Predictions of a model fitted to DFT for possibly hypothetical materials:

Calculations on Na6WN4 (P42/nmc) with ML-r2SCAN yield an effective hole mass of 5.8 m_e.

With ML-r2SCAN, we obtain for CaYInS3 (Cmcm, No. 63) an effective hole mass of 0.68 m_e.

Calculations on Rb2CuF5 (P4/mmm, No. 123) with ML-r2SCAN yield an effective hole mass of 4.1 m_e.

With ML-r2SCAN+U, we obtain for K2UMoO6 (I4/mmm) an effective hole mass of 2.94 m_e.

With ML-r2SCAN, we obtain for CsTl(SO4)2 (R-3, No. 148) an effective hole mass of 6.8 m_e.

With ML-r2SCAN+U+rVV10, we obtain for C10H14TiO12 (C2/c, No. 15) an effective hole mass of 7.1 m_e.

Calculations on Na2Si4O9 (P21/c, No. 14) with ML-r2SCAN+rVV10 yield an effective hole mass of 13.3 m_e.

With ML-r2SCAN, we obtain for Cs18Y3Ti4Sb3O29 (Pmc21) an effective hole mass of 9.3 m_e.